Surrogate-model predictions for known or invented materials (not simulated directly)

ordered BaSr1.5Ca0.5Ra2MgO6 (P2/m) by ML-HSE06 hybrid DFT => predicted band gap 3.64 eV
Ra3SnSe3S (R3m) by ML-r²SCAN+rVV10 => bulk modulus 32.5 GPa
β-Al0.75Ga1.25O3/β-Al0.5In0.25Ga1.25O3 on β-In0.25Ga1.75O3(010) by an ML model of a dielectric-dependent hybrid with spin–orbit coupling (remark: this method failed a lab check) => electron barrier from the first layer into the second -0.48 eV
CuZn/BeTe(110) by ML-r²SCAN with HSE06 band edges (remark: this method failed a lab check) => electron barrier 1.70 eV
Zn3FeCu9Au3 (C2/m) by ML-r2SCAN meta-GGA => predicted band gap 0.00 eV
double-layer LuOI by ML-r²SCAN+rVV10 (remark: this method failed a lab check) => work of separation 0.265 J/m²
GaPdRh2 (P4/mmm) by ML-r2SCAN meta-GGA => plasma frequency 5.71 eV
KTaO3/LaYO3 heterojunction, strained to Sr0.5Pb0.5HfO3 (001) by an ML model of a dielectric-dependent hybrid with spin–orbit coupling (remark: this method failed a lab check) => hole barrier from the first layer into the second 0.23 eV
Sc15IrC8 (11-20) (P3m1) by ML-r2SCAN meta-GGA => work function 2.97 eV
Mg6TiO8 (Fm-3m), H at an interstitial site by ML-HSE06 hybrid DFT (remark: further charges may be stable) => transition level above valence band (+1/0) 4.36 eV
amorphous SiO2/HfO2 with an oxide layer of 75% Tb and 25% Sc by ML-r2SCAN meta-GGA (remark: a learned potential made the glass; this method failed a lab check; the HfO2 is largely crystalline) => threshold shift -0.359 V
CdSiAsP (I2_12_12_1), Ce atom occupying a Cd lattice site by ML-HSE06 hybrid DFT (remark: further charges may be stable) => transition level above valence band (+1/0) 1.78 eV